According to ML-DFT-r2SCAN, Y8Ge7Te9 (P-4m2) has a modulus of rigidity of 37 GPa. According to ML-DFT-r2SCAN, NaTi2S3 (P63/mmc) has a modulus of rigidity of 43 GPa. At the ML-DFT-r2SCAN level, Zr6C2NS3 (C2/m) shows a modulus of rigidity of 109 GPa. At the ML-DFT-r2SCAN level, Ca6Pr2Al12O27 (R3) shows a modulus of rigidity of 80 GPa. According to ML-r2SCAN+U+rVV10, RbSmCoTeO6 (P21) has a modulus of rigidity of 49 GPa. At the ML-r2SCAN+rVV10 level, La10CoSi2Te10 (P1) shows a modulus of rigidity of 26 GPa. At the ML-r2SCAN+rVV10 level, Cs2SiSe3 (C2/m) shows a modulus of rigidity of 6 GPa. At the ML-r2SCAN+rVV10 level, Sr4Ca2Zr3Te3 (C2/m) shows a modulus of rigidity of 19 GPa. According to ML-DFT-r2SCAN, Li2TaVSe4 (P-6m2) has a modulus of rigidity of 43 GPa. At the ML-DFT-r2SCAN level, K2Sn(SeO4)2 (R-3m) shows a modulus of rigidity of 21 GPa. According to ML-r2SCAN+U, Ba3SrU2O9 (C2) has a modulus of rigidity of 46 GPa. At the ML-r2SCAN+U level, TiV2O7 (Pmmn) shows a modulus of rigidity of 37 GPa.